Surrogate-model predictions

film of Os(0001) on FeSi-type CoSi(110) by ML-r²SCAN+rVV10 (remark: this method has passed no lab check, and failed one on pairs that react) -> work of separation 4.26 J m-2
Sr2Si(001) with a PbS(100) overlayer by ML-r²SCAN+rVV10 -> work of separation 1.07 J m-2
PdHg(110) with an Ag2F(10-10) overlayer by ML-r²SCAN+rVV10 -> work of separation 1.41 J m-2
SrO2(001) with a Zr2Se(110) overlayer by ML-r²SCAN+rVV10 (remark: this method failed a lab check: work of separation) -> work of separation 5.79 J m-2